Estimated by a model fitted to DFT

| formula | functional | remark | ideal work of separation [J m⁻²] |
|---|---|---|---|
| Fm-3m ErAs(100) on Fm-3m CaS(100) | ML-r2SCAN+rVV10 | this method failed a lab check: work of separation | 1.4 |
| P6/mmm NbAu2(10-10) on Pnnm NiSb2(101) | ML-r2SCAN+rVV10 | - | 2.88 |
| monoclinic MoO₂ (010)/cubic LaMg (111) junction | ML-r2SCAN+rVV10 | - | 3.39 |
| monoclinic YTaO₄ (001)/orthorhombic PtO₂ (010) junction | ML-r2SCAN+rVV10 | - | 2.31 |
| hexagonal AlTi₄N₃ (0001)/hexagonal Ta₃AlC₂ (0001) junction | ML-r2SCAN+rVV10 | - | 5.85 |
| cubic SrCl₂ (111)/cubic MgO (100) junction | ML-r2SCAN+rVV10 | - | 0.24 |
| tetragonal MnPt (101)/trigonal Ta₂C (0001) junction | ML-r2SCAN+rVV10 | - | 4.67 |
| cubic LaB₆ (111)/cubic ScPd₃ (111) junction | ML-r2SCAN+rVV10 | - | 3.51 |
| I4/mmm ZrH2(112) on P4/mcc TaTe4(100) | ML-r2SCAN+rVV10 | - | 1.38 |
| cubic Pt (110)/cubic ZrOS (110) junction | ML-r2SCAN+rVV10 | this method failed a lab check: work of separation | 2.03 |
| cubic Al (100)/cubic Co (100) junction | ML-r2SCAN+rVV10 | - | 4.32 |
| orthorhombic CoB (210)/cubic TbZn (100) junction | ML-r2SCAN+rVV10 | - | 3.55 |
| tetragonal Y₂BiO₂ (001)/tetragonal Tb₂O₂Te (101) junction | ML-r2SCAN+rVV10 | this method failed a lab check: work of separation | 1.54 |
| cubic LaCd (110)/rhombohedral AlF₃ (10-14) junction | ML-r2SCAN+rVV10 | this method failed a lab check: work of separation | 0.99 |
| tetragonal YSi₂ (001)/cubic PaAs (100) junction | ML-r2SCAN+rVV10 | - | 1.79 |
| cubic ScPt₃ (110)/cubic BaO (100) junction | ML-r2SCAN+rVV10 | this method failed a lab check: work of separation | 1.79 |